Estimates, from a fitted model

ML-estimated lattice thermal conductivity [W m⁻¹ K⁻¹]:
Yb₀.₉₄Fe₄Bi₀.₈Sb₁₁.₂₇ is 1.1
cubic AlCo₂Dy (Fm3̄m) is 11
CoLuSb is 4.0
trigonal MgMn₄Sb₇ (P3̄m1) is 1.6
orthorhombic Ca₅K₂Sb₆ (Pbam) is 1.3
monoclinic Ag₂Ir₆Re₃ (C2/c) is 11
monoclinic I₅La₂Rb (P2₁/c) is 0.61
Be₅Rh is 18
MgAl4Cd2S9 is 4.6
Pt₀.₉₉₅Rh₀.₀₀₅Ge₂ is 4.7
cubic Ce₀.₆₃₇La₀.₂₇₃Fe₄Sb₁₁.₉₇ (Im3̄) is 1.4
AsNbRu₂ is 5.7
Bi₄Eu₃Rh₃ is 1.6
cubic Sr₃.₇₂Gd₀.₂₈Bi₃ (I4̄3d) is 0.8
TiTeS is 3.7
YNi₀.₉₇Os₀.₀₃Sb is 4.4